Estimated by a model fitted to DFT

{"compound": "monoclinic HfO2", "space_group": "P21/c", "system": "substitutional Li on the Hf sublattice paired with S on the O site", "method": "estimated HSE06", "pair binding energy at total charge -3 [eV]": 1.13}
{"compound": "diamond (carbon)", "system": "substitutional S paired with substitutional vanadium", "method": "surrogate hybrid DFT (HSE06)", "binding energy (S_C^• + vanadium_C^× ⇌ (S_C–vanadium_C)^•, positive if bound) [eV]": 2.38}